Estimates, from a fitted model

Columns: ML-estimated linear thermal expansion coefficient [10⁻⁶/K]; ML-estimated highest Raman-active frequency [cm⁻¹]
BeFe2S4 is 12.5 528
NbTmO4 is 8.6 819
SSr2O5 is 15.8 1196
Ga2GeSe6Sr is 11.3 306
HGaZr2O6 is 7.6 1461
Ag3CdCe is 17.3 172
Hg3N2 is 18.8 549
CoFeNb4O12 is 6.5 846